Values estimated by a neural network:

| formula | symmetry | system | theory | remark | result |
|---|---|---|---|---|---|
| orthorhombic magnesium nickel silicide (MgNi5Si2) | Immm | (110) surface | ML-RPBE | - | energy of adsorption of CO (GGA-RPBE) -1.59 eV |
| B1 KF(100) with an oP10-CrB4(101) overlayer | - | - | ML-r²SCAN+rVV10 with HSE06 band edges | this method failed a lab check | n-type Schottky barrier 4.38 eV |
| amorphous gallium-hydrogen (83 at.% Ga and 17 at.% H, 1.936 g/cc) | - | - | ML-r²SCAN+rVV10 | a learned potential made the glass | Young's modulus 66 GPa |
| Pnma LaScO3(100) on Ia-3 La2O3(110) | - | - | ML-r²SCAN+rVV10 | this method failed a lab check | work of separation W_sep 1.46 J/m2 |
| monoclinic vanadium oxide (V5O9) | Pm | - | ML-r2SCAN | - | ΔEf -2.64 eV per atom |
| amorphous Hf58Te42 oxynitride with 11% N | - | - | ML-r2SCAN | a learned potential made the glass | low-frequency dielectric constant 18.7 |
| rhombohedral AcV3(BO3)4 | R3 | - | ML-r²SCAN+U | - | shear modulus 61 GPa |
| LiRh6In5 | Immm | - | ML-r2SCAN | - | bulk elastic modulus 163 GPa |
| orthorhombic Sr-Y-Mg-Pt compound SrY2Mg3Pt3 | Amm2 | - | ML-r2SCAN | - | plasma frequency 3.43 eV |
| PbFCl-type NdSF(001) deposited on cubic perovskite RbCaF3(100) | - | - | ML-r²SCAN+rVV10 with HSE06 band edges | 4f levels left out | VBO (NdSF relative to RbCaF3) 3.22 eV |
| In2Au | P4/nmm | (101) surface | ML-r2SCAN | - | WF 4.11 eV |
| Mg4Cd11SnSe16 | I-42m | (312) surface | ML-r2SCAN | - | surface formation energy 0.39 J/m2 |
| amorphous La44Hf38Ta18 oxide | - | - | ML-r²SCAN+rVV10 | a learned potential made the glass | ρ 7.73 g/cm^3 |
| amorphous germanium-tellurium-sulfur (38 at.% Ge, 43 at.% Te and 19 at.% S) | - | - | an ML model of a learned potential | - | ρ 4.70 g/cm^3 |
| ZrRh3 on top of β-Ga2O3(001) | - | - | ML-r2SCAN | - | interfacial energy γ 0.55 J/m2 |
| Nb2SiO7 | C2/c | F on O's site, in the growth that favours it most | ML-r²SCAN with HSE06 band edges | further charges may be stable | midgap formation energy -1.04 eV |
| rhombohedral scandium vanadium chromium carbide (Sc6V7Cr7C16) | R-3m | - | ML-r2SCAN | - | plasma frequency 1.57 eV |
| orthorhombic ordered CsCd0.5Zn0.5Bi | Ibam | - | ML-r²SCAN+rVV10 | - | plasma frequency 0.62 eV |
| KLi3Pa4O12 | Im-3 | - | ML-r2SCAN | - | hole eff. mass 1.64 m_0 |
| ML α-In2Se3 (tetrahedral In down) on a Mo(110) electrode | - | - | ML-r²SCAN+rVV10 | - | unrelaxed work of adhesion 5.17 J/m2 |
| interface of In0.125Ga0.875As0.6875P0.3125 with AlSb0.125As0.875 grown on GaAs(001) | - | - | ML-HSE06 with spin–orbit coupling | this method failed a lab check | VBO (In0.125Ga0.875As0.6875P0.3125 relative to AlAs0.875Sb0.125) 0.17 eV |
| cubic CsHgF3(110) grown on InSe(0001) [P6_3/mmc] | - | - | ML-r²SCAN+rVV10 | this method failed a lab check | work of separation W_sep 0.27 J/m2 |
| β-TeO3(01-12) deposited on rhombohedral ZnSnF6(01-12) | - | - | ML-r²SCAN+rVV10 with HSE06 band edges | - | VBO (TeO3 relative to ZnSnF6) 0.85 eV |
| CuOZr | F-43m | (210) surface | ML-r2SCAN | - | surface formation energy 1.00 J/m2 |
| orthorhombic Ge2MnO6 | Pbcn | (001) surface | ML-r2SCAN | - | surface formation energy 1.46 J/m2 |
| Sr12Ir6S | Im-3 | - | ML-r2SCAN | - | plasma frequency 1.63 eV |
| monoclinic ordered AgAlTe1.5S0.5 | C2 | - | ML-r²SCAN+rVV10 | - | r2SCAN-BTE orientationally averaged lattice thermal conductivity at 300 K in the isotopically pure limit 0.93 W/(m·K) |
| monoclinic TmCrO4Cl | C2/m | - | ML-HSE06 | 4f levels left out | predicted bandgap energy 2.62 eV |
| amorphous germanium-selenium-sulfur (3 at.% Ge, 40 at.% Se and 57 at.% S) | - | - | ML-r²SCAN+rVV10 | a learned potential made the glass | Young's modulus 10.6 GPa |
| BaPt3 | Pm-3m | (211) surface | ML-r2SCAN | - | surface formation energy 0.53 J/m2 |
| hexagonal Mg5Sc4H2W3N10 | P6_3/mmc | - | ML-r2SCAN | - | bulk elastic modulus 211 GPa |
| tetragonal Rb3Ta3O6(BO3)2 | P-4 | - | ML-r²SCANh | without LO-TO splitting | top zone-centre optical mode 1308 cm⁻¹ |